crystal & symmetry & functional & remark & highest-frequency Γ mode without LO–TO splitting [cm-1] \\
\hline
CsRhF$_4$ & P$\bar{1}$ & ML-r2SCAN meta-GGA & without LO-TO splitting & 569 \\
NiScF5 & C2/c & ML-r2SCAN meta-GGA & without LO-TO splitting & 600 \\